CaHBr in P4/nmm, tetragonal | ML-DFT-r2SCAN | optical polarizability: 6.8 Å³ per formula unit
Ca2V2Te2O11 in P2_1/m, monoclinic | ML-DFT-HSE06 | optical polarizability: 27.7 Å³ per formula unit
Ca6PdO8 in Fm-3m, cubic | ML-DFT-HSE06 | optical polarizability: 23.6 Å³ per formula unit
BaCrSn(PO4)3 in R-3 | ML-r2SCAN+U and HSE06 | optical polarizability: 21.7 Å³ per formula unit
SnRb2GeSeTe3 in P1, triclinic | ML-DFT-HSE06 | optical polarizability: 43.7 Å³ per formula unit
GdSc4Fe2BiO12 in P-4m2, tetragonal | ML-DFT-HSE06 | optical polarizability: 33.0 Å³ per formula unit
ZnAl2Te2Se2 in C2 | ML-r2SCAN and r2SCAN+rVV10 | optical polarizability: 29.8 Å³ per formula unit
BaGeF6 in R-3m, rhombohedral | ML-DFT-HSE06 | optical polarizability: 7.3 Å³ per formula unit
Ba3SO6 in Cmc21 | ML-DFT-HSE06 | optical polarizability: 16.9 Å³ per formula unit
KNa2Li2AgAs2 in P2_1/c, monoclinic | ML-DFT-HSE06 | optical polarizability: 26.1 Å³ per formula unit
CaRaZnAsP in Cmc2_1, orthorhombic | ML-r2SCAN and r2SCAN+rVV10 | optical polarizability: 22.7 Å³ per formula unit
BaHoAgO3 in P3m1, trigonal | ML-DFT-HSE06 | optical polarizability: 12.9 Å³ per formula unit
In3AgO6 in P2/m, monoclinic | ML-DFT-HSE06 | optical polarizability: 19.2 Å³ per formula unit
rock-salt KH | ML-r2SCAN and r2SCAN+rVV10 | optical polarizability: 3.70 Å³ per formula unit
Hg5Bi2Te2Se6 in P-3m1 | ML-r2SCAN and r2SCAN+rVV10 | optical polarizability: 85 Å³ per formula unit
Al2TeSe4 in I4/m, tetragonal | ML-DFT-HSE06 | optical polarizability: 30.5 Å³ per formula unit
Na4Br3Cl in P-1 | ML-DFT-HSE06 | optical polarizability: 16.8 Å³ per formula unit
NaSrP3O9 in P2/m, monoclinic | ML-DFT-HSE06 | optical polarizability: 13.8 Å³ per formula unit
Zr2Ga4AgSe2O15 in P1 | ML-r2SCAN and HSE06 | optical polarizability: 34.2 Å³ per formula unit
NaSn2(AsO4)3 in I222, orthorhombic | ML-DFT-HSE06 | optical polarizability: 23.6 Å³ per formula unit
Be2Ni11O13 in Immm, orthorhombic | ML-DFT-HSE06 | optical polarizability: 29.6 Å³ per formula unit
CoIn2SnO6 in R3, rhombohedral | ML-PBEsol+U | optical polarizability: 16.4 Å³ per formula unit
Li3(SO3)(OH) in P2_1/m, monoclinic | ML-r2SCAN and r2SCAN+rVV10 | optical polarizability: 7.3 Å³ per formula unit
Sc3ONSe2 in C2/m, monoclinic | ML-DFT-HSE06 | optical polarizability: 18.9 Å³ per formula unit